ML-HSE predicts that Ga27Ge12Sb19Te31Se11 glass (at.%) (remark: a learned potential made the glass) has a predicted band gap excluding tail states of 1.6 eV.
ML-r2SCAN+D3 gives amorphous As17Si10S64Te9 (remark: a learned potential made the glass) a predicted band gap excluding tail states of 1.9 eV.
ML-r²SCAN gives Si0.83Y0.17O0.998N0.612 glass (remark: a learned potential made the glass) a predicted bandgap energy with band tails included of 3.5 eV.
ML-r²SCAN gives amorphous Ge67Mg33 oxynitride with 17% N (remark: a learned potential made the glass) a predicted bandgap energy with band tails included of 2.9 eV.
ML-HSE gives (Al2O3)0.46(SrO)0.292(GeO2)0.248 glass (remark: a learned potential made the glass) a predicted bandgap energy with band tails included of 4.9 eV.
ML-r2SCAN+D3 gives amorphous Ge28S38Te34 (remark: a learned potential made the glass) a predicted band gap excluding tail states of 1.4 eV.
ML-r²SCAN predicts that (Y2O3)0.509(Ta2O5)0.216(MgO)0.276 glass (remark: a learned potential made the glass) has a predicted bandgap energy with band tails included of 4.0 eV.
ML-HSE gives Si0.59Mg0.41O0.795N0.53 glass (remark: a learned potential made the glass) a predicted bandgap energy with band tails included of 4.1 eV.
ML-r²SCAN predicts that amorphous Sc66Ag34 oxynitride with 5% N (remark: a learned potential made the glass) has a predicted bandgap energy with band tails included of 2.7 eV.
ML-HSE predicts that Si0.78Sc0.22O1.108N0.521 glass (remark: a learned potential made the glass) has a predicted bandgap energy with band tails included of 4.3 eV.
ML-r²SCAN gives La0.69Si0.31O1.123N0.355 glass (remark: a learned potential made the glass) a predicted bandgap energy with band tails included of 3.0 eV.
ML-HSE gives As21Sb12Se67 glass (at.%) (remark: a learned potential made the glass) a predicted band gap excluding tail states of 1.9 eV.